At the ML-r2SCAN+U level, CsMo2O4 (No. 74) shows a magnetic moment per atom of 0.00 Bohr magnetons per atom. According to ML-r²SCAN, La4Mg3Hf (R-3m) has a magnetic moment per atom of 0.00 Bohr magnetons per atom. At the ML-r²SCAN level, CaPt2P2 (P4/nmm) shows a magnetic moment per atom of 0.00 Bohr magnetons per atom. According to ML-r2SCAN+rVV10, MgAlAsS (No. 160) has a magnetic moment per atom of 0.00 Bohr magnetons per atom. According to ML-r2SCAN+U, RaCoTaO5 (No. 15) has a magnetic moment per atom of 0.00 Bohr magnetons per atom. According to ML-r2SCANh, Cu16V15AsSe16S16 (No. 5) has a magnetic moment per atom of 0.15 Bohr magnetons per atom. According to ML-r²SCAN, Mo6OsAg (No. 200) has a magnetic moment per atom of 0.00 Bohr magnetons per atom. At the ML-r²SCAN level, Na14Li2Ni2Te5 (No. 131) shows a magnetic moment per atom of 0.00 Bohr magnetons per atom.